Predictions of a model fitted to DFT for known or invented materials (not simulated directly):

Ru with Li in solid solution (500 K) by ML-r²SCAN → segregation free energy at grain boundaries (ΔF_seg) -0.51 eV
ordered Ga₀.₂₅Al₀.₇₅N (space group I4̄2m), interstitial copper atom by an ML model of the study of a defect (r2SCAN, against HSE06's band edges) (remark: further charges may be stable) → ΔEf of the defect at midgap under optimal growth conditions for its formation 4.58 eV